Approximate values from a learned model for known or invented materials (not first-principles results)

Calculations on WSe2(0001) grown on cubic GaN(110), lattice match 2 with ML-r2SCAN+rVV10 (remark: this method failed a lab check) yield a work of separation W_sep of 0.4 J/m2.
With ML-r2SCAN, we obtain for Ti3Cu4 on an AlN(10-10) substrate a specific interface energy γi of 1.6 J/m2.
With ML-r2SCAN+rVV10 with HSE06 band edges, we obtain for HfC(100)/SiO2(100) [P41212] (remark: this method failed a lab check) an Ec − EF at the interface of 3.8 eV.
With ML-PBEsol+SOC, we obtain for La2Fe5B4 [Fmmm, no. 69] a room-temperature resistivity of 70 micro-ohm cm.
With ML-HSE06, we obtain for a V_O⁰ center in zinc metastannate [Pnma, no. 62] (O-rich) a formation energy E_f of 4.1 eV.
Calculations on the (331) surface of BaCo2 [Fd-3m] with ML-r2SCAN yield a surface energy σ of 0.4 J/m2.
Calculations on WB2 on a β-Ga2O3(100) substrate with ML-r2SCAN yield a specific interface energy γi of 1.9 J/m2.
With ML-r2SCAN, we obtain for Cu7Zr8O24 [Pm, no. 6] an E_form of -2.5 eV/atom.